Rough figures, taken from calculations and perturbed at random.

If approximate r2SCAN meta-GGA is used for vacancy-assisted diffusion of substitutional Nb on Ti sites in TiSi$_2$ (Fddd, C54), the resulting highest TS energy among impurity hops is about 5.00 eV.
The approximate HSE06 with spin–orbit coupling value of the valence band discontinuity ΔE$_v$ (positive if higher in In$_{0.75}$Al$_{0.25}$P) for an In$_{0.75}$Al$_{0.25}$P/InP heterostructure, pseudomorphic on InP(110) is about 0.01 eV.
Next is amorphous HfO$_2$ covered by Ni$_3$Hf (remark: a learned potential made the glass), where approximate r2SCAN meta-GGA puts the ideal work of separation with unrelaxed surfaces at 2.4 J m⁻².
As for a GaP/Al$_{0.5625}$Ga$_{0.4375}$As$_{0.3125}$P$_{0.6875}$ heterostructure, pseudomorphic on GaAs$_{0.1875}$P$_{0.8125}$(001), the valence band discontinuity ΔE$_v$ (positive if higher in GaP) with approximate HSE06 with spin–orbit coupling comes out at 0.35 eV.
Going by approximate r2SCAN meta-GGA, the diffusion activation energy Q for vacancy-assisted diffusion of substitutional Ge on Ni sites in Ni (Fm$\bar{3}$m, fcc) should be 2.2 eV.
